Properties predicted by machine learning for real and hypothetical materials (not first-principles results).

At the ML-r2SCAN+rVV10 level, amorphous Ni83Al17 oxide (remark: a learned potential made the glass) shows a formation energy of -1.80 eV/atom. At the ML-r2SCAN on a learned potential's paths level, Sr migration by the interstitial mechanism in Sr4C5 in Pbam (path: the easiest) shows a migration barrier of 0.52 eV.